Output of a DFT surrogate for known or invented materials:

We ran ML-DFT-r2SCAN on Fe1 O1 P1 Sr1 (P6₃mc) and found that its effective mass of electrons is 3.4 m_e.